Compound  Symmetry  Theory  Highest polar longitudinal frequency [cm-1]
SrPdF$_6$  R-3, no. 148  ML-r2SCAN meta-GGA  649
Y4Mg15FeSe3S19  Cm  ML-r²SCAN and HSE06  401
rubidium fluoride  Fm-3m, no. 225  ML-r2SCAN meta-GGA  265
PbCoSnO$_4$  Imma, no. 74  ML-r²SCAN+U and HSE06  635
TiTaN$_3$  P2$_1$, no. 4  ML-r2SCAN meta-GGA  870
CaHf(AsO$_4$)$_2$  C2/m, no. 12  ML-r2SCAN meta-GGA  981
CsKOF  Cmm2  ML-r²SCAN+U and HSE06  656
ordered inverse spinel Mg$_2$MnO$_4$  -  ML-r²SCAN+U and HSE06  762
LuMoO$_4$  C2/c, no. 15  ML-PBEsol+U  805
MgCo2O4  Imma  ML-r2SCAN meta-GGA  743
Li2BeSiO4  Pc  ML-r2SCAN meta-GGA  1080
iron diindium tetraselenide  P-42m, no. 111  ML-r²SCAN and PBEsol+U  242
Rb$_2$SrB$_4$O$_8$  C2/m, no. 12  ML-r2SCAN meta-GGA  1531
MnGaAlTe$_4$  P-1, no. 2  ML-r²SCAN+rVV10 and r²SCAN  338
ordered Cs$_{1.5}$K$_{0.5}$As$_{2.25}$P$_{0.75}$  P-1, no. 2  ML-r²SCAN+rVV10 and r²SCAN  422
AgMgGaSe3  Cm  ML-r²SCAN+rVV10 and r²SCAN  337
Rb$_2$PbO$_3$  P6$_3$/mcm, no. 193  ML-r2SCAN meta-GGA  482
LiMgInSe3  Cm  ML-r²SCAN and r²SCAN+rVV10  385
Mn4Fe10O21  C2/c  ML-r²SCAN+U and HSE06  742
K2SeO4  Fddd  ML-r2SCAN meta-GGA  901
MgCd$_2$S$_3$  Imm2, no. 44  ML-r²SCAN+rVV10 and r²SCAN  379
Ag2Li2GeO4  P-1  ML-r2SCAN meta-GGA  811
Bi$_3$O$_2$S$_3$  I4/mmm, no. 139  ML-r²SCAN+rVV10 and r²SCAN  511
AgCd$_2$SmS$_4$  I-42m, no. 121  ML-r2SCAN meta-GGA  323
Ba$_2$GeTe$_2$S$_2$  P2$_1$/m, no. 11  ML-r²SCAN and r²SCAN+rVV10  387
BaCr2Mo3Pb3O13  P63/mmc  ML-r²SCAN+U and HSE06  832
Ba$_2$(PO$_4$)I  P2$_1$/c, no. 14  ML-r2SCAN meta-GGA  1129
SiPN$_3$  P2$_1$, no. 4  ML-r2SCAN meta-GGA  1414
In$_2$Sn$_2$O$_5$  P2$_1$/m, no. 11  ML-r2SCAN meta-GGA  657
triclinic SmCo(SeO₃)₂Cl  #2  ML-r²SCAN+U and HSE06  888
Ti$_7$SnO$_{16}$  P1, no. 1  ML-r²SCAN+U and HSE06  872
Y2TeO6  P212121  ML-r2SCAN meta-GGA  775